Machine-learning estimates, not calculations

[surrogate HSE06] AlN (P63mc), vacancy-mediated Hf diffusion, wurtzite, on Al's site, paired with a vacancy of Al, charge -2: migration barrier = 2.67 eV
[estimated HSE06] zinc-blende BAs, interstitial Cu paired with Cu at an interstitial site at nearest-neighbour distance: defect-pair binding energy for Cu_i(0) + Cu_i(0) → Cu_i–Cu_i(0) = 1.26 eV